{"formula": "Li4O5Te", "sg": "P-1, no. 2", "case": "(1-13) slab, from the bulk band edges", "xc": "ML-r²SCAN", "ionization potential (IP) [eV]": 6.81}
{"formula": "calcium carbodiimide (CaCN2)", "sg": "R-3m, no. 166", "case": "(11-20) slab, from the bulk band edges", "xc": "ML-HSE", "ionization potential (IP) [eV]": 5.22}
{"formula": "ZnSnO3", "sg": "R3c", "case": "(11-20) surface, from the bulk band edges", "xc": "ML-r²SCAN", "ionization potential (IP) [eV]": 7.92}
{"formula": "O8Sn3Sr2", "sg": "C2/m, no. 12", "case": "(110) slab, from the bulk band edges", "xc": "ML-HSE", "ionization potential (IP) [eV]": 6.95}
{"formula": "SrCaLaBiO6", "sg": "P-4n2", "case": "(110) surface, from the bulk band edges", "xc": "ML-r²SCAN", "ionization potential (IP) [eV]": 5.61}
{"formula": "n = 3 Ruddlesden-Popper Ba4O10Pb3", "case": "(001) slab, from the bulk band edges", "xc": "ML-HSE", "ionization potential (IP) [eV]": 4.85}
{"formula": "Na6GaAs3", "sg": "P-1", "case": "(101) surface, from the bulk band edges", "xc": "ML-HSE", "ionization potential (IP) [eV]": 3.16}
{"formula": "AlGeSe3", "sg": "P-31m", "case": "(2-1-11) surface, from the bulk band edges", "xc": "ML-r²SCAN", "ionization potential (IP) [eV]": 6.09}
{"formula": "VOF3", "sg": "P21/c", "case": "(100) surface, from the bulk band edges", "xc": "ML-r2SCAN+rVV10", "ionization potential (IP) [eV]": 10.28}
{"formula": "Sr3Lu4TlPtO9", "sg": "C2/m", "case": "(31-5) surface, from the bulk band edges", "xc": "ML-HSE", "ionization potential (IP) [eV]": 3.58}
{"formula": "vanadium(II) selenide (VSe)", "sg": "P63/mmc, no. 194", "case": "(11-20) slab, from the bulk band edges", "xc": "ML-r²SCAN", "ionization potential (IP) [eV]": 4.89}
{"formula": "Ca3N11Na3Re3Y3", "sg": "P21, no. 4", "case": "(10-2) slab, from the bulk band edges", "xc": "ML-HSE", "ionization potential (IP) [eV]": 3.06}
{"formula": "wurtzite boron antimonide", "case": "(20-23) slab, from the bulk band edges", "xc": "ML-HSE", "ionization potential (IP) [eV]": 4.49}
{"formula": "AgSe2Tm", "sg": "R-3m, no. 166", "case": "(10-110) slab, from the bulk band edges", "xc": "ML-r2SCAN+rVV10", "remark": "4f levels left out", "ionization potential (IP) [eV]": 5.38}
{"formula": "CaGa2Se4", "sg": "Cccm", "case": "(001) surface, from the bulk band edges", "xc": "ML-r2SCAN+rVV10", "ionization potential (IP) [eV]": 4.79}
{"formula": "La2W2O7", "sg": "P21/c", "case": "(001) surface, from the bulk band edges", "xc": "ML-r²SCAN", "ionization potential (IP) [eV]": 3.97}